Output of a DFT surrogate (not calculations)

Na2BeCd2SnSe6 (Amm2, No. 38), at 300 K; ML-r2SCAN+rVV10; percentage of the inverse lifetime of heat-carrying phonons due to four-phonon collisions 21.1